Rough figures, taken from calculations and perturbed at random

Within approximate HSE, a complex of a F-for-O substitution and a N-for-O substitution in bixbyite In₂O₃ (Ia3̄) is found to have a pairing energy for F_{O}⁺ + N_{O}⁰ -> (F_{O}–N_{O})⁺ (positive = bound) of 0.26 eV.

Li on Ga's site next to Sn on Ga's site in wurtzite GaN (P63mc) was studied in approximate HSE, where its pairing energy for Li_{Ga}²⁻ + Sn_{Ga}⁺ -> (Li_{Ga}–Sn_{Ga})⁻ (positive = bound) equals 1.19 eV.

Within approximate HSE, a complex of an Al-for-Zn substitution and a H interstitial defect in ZnO is found to have a pairing energy for n-type limit, EF = Ec (positive = bound) of -0.15 eV.

Within approximate HSE, a complex of an O-for-F substitution and a native F interstitial in cubic CaF₂ (remark: O_F–F_i(-2) is lower with its parts further apart) is found to have a trap level Et − Ev (−/2−) of 4.75 eV.

Interstitial In diffusion in zincblende ZnS (F4̄3m) (charge state +1) was studied in approximate r²SCAN, where its migration barrier for 3D diffusion equals 0.58 eV.

A complex of a K-for-Sn substitution and a H interstitial defect in alpha-SnO (P4/nmm) was studied in approximate HSE, where its pairing energy for neutral pair from neutral constituents (positive = bound) equals 1.65 eV.

A complex of a Li-for-Ga substitution and a N-for-O substitution in monoclinic Ga₂O₃ was studied in approximate HSE, where its pairing energy for Li_{Ga}²⁻ + N_{O}⁰ -> (Li_{Ga}–N_{O})²⁻ (positive = bound) equals -0.33 eV.

Within approximate r²SCAN, Zr migration by the interstitial mechanism in YOF (R-3m) (rhombohedral, charge +4) (remark: In r2SCAN the search met a form with two or more host atoms on other elements' sites, 3.4 eV under the path's top; The lowest form's or the saddle's largest moves, in the smaller cell and then in HSE06, add up to over 0.8 Å, so HSE06's value is less sure) is found to have a migration energy for two-dimensional diffusion in the (0 0 1) plane of 4.07 eV.

C on Si's site next to interstitial N in 4H-SiC (P63mc) was studied in approximate HSE (remark: the host may rearrange around C_Si–N_i(+3); C_Si–N_i(+2) can rearrange into a lower defect; the host may rearrange around C_Si–N_i(+2); C_Si–N_i can rearrange into a lower defect), where its trap level Et − Ev (3+/2+) equals 0.46 eV.

A complex of a N antisite on the O site and a N antisite on the O site in sinoite (Si₂N₂O) was studied in approximate HSE, where its pairing energy for N_{O}⁰ + N_{O}⁺ -> (N_{O}–N_{O})⁺ (positive = bound) equals 2.32 eV.

A complex of a La-for-Hf substitution and a W-for-Hf substitution in HfZrO₄ (Pc) (an ordered alloy) was studied in approximate HSE, where its trap level Et − Ev (−/2−) equals 5.31 eV.

A complex of a Sn-for-Hf substitution and a Ti-for-Hf substitution in m-HfO₂ was studied in approximate HSE, where its pairing energy for neutral pair from neutral constituents (positive = bound) equals -0.72 eV.